Estimates, from a fitted model

For each compound: ML-estimated band-gap energy [electron-volts]; ML-estimated static dielectric constant ε_s
KEuPSe<sub>3.6</sub>S<sub>0.4</sub> = 1.99 9.2
K<sub>0.75</sub>Rb<sub>0.25</sub>InS<sub>2</sub> = 3.07 9.1
CdCu<sub>2</sub>Se<sub>3</sub>SGe = 1.50 11.9
KTmSe<sub>2</sub> = 3.22 10.7
tetragonal GaSiAgS<sub>4</sub> [I-4] = 3.43 8.4
Zn<sub>0.99</sub>Pb<sub>0.01</sub>O = 3.23 8.6
rhombohedral La<sub>1.632</sub>Ce<sub>0.408</sub>Se<sub>3</sub> [R-3] = 1.18 21.4
CaO0.85S0.15 [P4/nmm] = 5.27 12.0
RbNdSnS3 = 2.13 16.9
Rb<sub>3</sub>Zr<sub>2</sub>Sb<sub>5</sub>Te<sub>18</sub> = 0.57 29.9
BaZn<sub>2</sub>SnS<sub>2</sub>Se<sub>2</sub> = 2.17 15.3
ZnGa<sub>2</sub>SiS<sub>6</sub> = 3.57 9.3
CsNbSO<sub>6</sub> = 3.67 16.3
Zn<sub>0.206</sub>Cd<sub>0.824</sub>Cu<sub>1.99</sub>Pb<sub>0.99</sub>Se<sub>4</sub> = 0.91 13.6
NaZnPS4 [I41/acd] = 3.34 8.1
Nd<sub>4</sub>Mg(SbS<sub>5</sub>)<sub>2</sub> = 1.81 25.2
MnS<sub>0.5</sub>Te<sub>1.5</sub> = 0.88 20.0
Pb<sub>0.15</sub>Sr<sub>0.85</sub>ZnAsF = 1.42 17.8
MgAl<sub>2</sub>Te<sub>2</sub>S<sub>2</sub> = 3.16 8.8
CdSbS<sub>2</sub>I = 2.00 39.9
Ca<sub>2</sub>MgP<sub>2</sub> = 2.07 13.7
Ni<sub>3</sub>Te<sub>0.69</sub>Sn<sub>0.31</sub>Mo<sub>2</sub>O<sub>11</sub> = 2.40 10.9
Ba<sub>0.94</sub>Sr<sub>0.06</sub>Se = 3.46 11.3
OS = 3.51 4.35
Mg3Ga6Hg2S14 = 3.04 10.0
Sr<sub>3</sub>AlHO<sub>4</sub> = 5.33 13.5
CsNb2SbS10 = 1.75 11.6
hexagonal Si<sub>0.3</sub>Ge<sub>0.7</sub>C [P6<sub>3</sub>mc] = 2.84 10.1
Gd2.83Sc1.17S6 = 1.76 21.8
Rb<sub>2</sub>ZrGeO<sub>5</sub> = 5.13 10.1
hexagonal In<sub>0.6</sub>Ga<sub>0.4</sub>N [P6<sub>3</sub>mc] = 1.60 11.6
NaCu<sub>0.5</sub>Zn<sub>0.5</sub>O<sub>2</sub> = 1.65 8.9